1. Fr3GdO6Sb2 (No. 164): ML-r2SCAN shifted to the HSE06 gap ideal PCE at 0.5 μm absorber thickness (direct transitions only) 0.1 %
2. AuCo8Hf3 (No. 156): ML-DFT (r2SCAN) R(633 nm) 59.0 %